Estimates for ideal, clean interfaces

- orthorhombic V$_{3}$B$_{4}$(110) on top of tetragonal Co$_{2}$B(211): ML-r²SCAN+rVV10 work of separation per unit area 4.32 J/m²
- orthorhombic Ti$_{6}$Ge$_{5}$(010) on top of trigonal Pr$_{2}$O$_{2}$S(01-11): ML-r²SCAN+rVV10 (remark: this method failed a lab check: work of separation) work of separation per unit area 1.07 J/m²
- tetragonal Nb$_{21}$S$_{8}$(100) on top of cubic V$_{3}$Ge(100): ML-r²SCAN+rVV10 work of separation per unit area 3.75 J/m²
- orthorhombic Ti$_{3}$B$_{4}$(001) on top of hexagonal GaS(0001): ML-r²SCAN+rVV10 (remark: this method failed a lab check: work of separation) work of separation per unit area 1.38 J/m²
- Pm-3m SrMg(110) on I-42d CuInSe2(101): ML-r²SCAN+rVV10 (remark: this method failed a lab check: work of separation) work of separation per unit area 1.68 J/m²
- P63/mmc C(0001) on Fd-3m YNi2(110): ML-r²SCAN+rVV10 work of separation per unit area 1.46 J/m²
- rhombohedral KLaO$_{2}$(10-14) on top of cubic SrTiO$_{3}$(110): ML-r²SCAN+rVV10 work of separation per unit area 0.63 J/m²
- monoclinic HfS$_{3}$(001) on top of cubic BN(110): ML-r²SCAN+rVV10 work of separation per unit area 0.45 J/m²